Output of a DFT surrogate for possibly hypothetical materials (not simulated directly)

formula, functional, remark, energy of formation [eV per atom]
amorphous La71Hf29 oxynitride with 87% N, ML-r2SCAN+rVV10, a learned potential made the glass, -2.0
HfYLaOx glass (Hf:Y:La = 44:33:23), ML-r2SCAN+rVV10, a learned potential made the glass, -3.8
"tantalum titanium lead oxide glass (Ti/(Ta+Ti+Pb) = 0.1, Pb/(Ta+Ti+Pb) = 0.06)", ML-r2SCAN+rVV10, a learned potential made the glass, -3.0
"Al–Te–Se glass (48 at.% Al, 32 at.% Te and 20 at.% Se)", ML-r2SCAN+rVV10, a learned potential made the glass, -0.5
amorphous Pb53Ag47 oxide, ML-r2SCAN+rVV10, a learned potential made the glass, -1.0
tungsten hafnium oxide glass (Hf/(W+Hf) = 0.17), ML-r2SCAN+rVV10, a learned potential made the glass, -2.4
amorphous Si62Ge22B14Ta2 oxide, ML-r2SCAN+rVV10, a learned potential made the glass, -2.6
"non-crystalline W–Mo–B (84 at.% W, 6 at.% Mo and 10 at.% B)", ML-DFT-r2SCAN, a learned potential made the glass, 0.3
SiBMgOx glass (Si:B:Mg = 70:26:4), ML-r2SCAN+rVV10, a learned potential made the glass, -2.9
"Pb–Si–P–Se glass (5 at.% Pb, 5 at.% Si, 59 at.% P and 31 at.% Se)", ML-r2SCAN+rVV10, a learned potential made the glass, 0.0
amorphous Nb71Ta29 oxide, ML-r2SCAN+rVV10, a learned potential made the glass, -2.9
BaSiCaOx glass (Ba:Si:Ca = 39:38:23), ML-r2SCAN+rVV10, a learned potential made the glass, -3.2
amorphous In79Zn13Sn8 oxide, ML-r2SCAN+rVV10, a learned potential made the glass, -1.8
amorphous La59Te33Hf8 oxide, ML-r2SCAN+rVV10, a learned potential made the glass, -2.8
amorphous B62H38 at 2.139 g/cm³, ML-r2SCAN+rVV10, a learned potential made the glass, 0.1
amorphous B59H41 at 1.715 g/cm³, ML-r2SCAN+rVV10, a learned potential made the glass, 0.1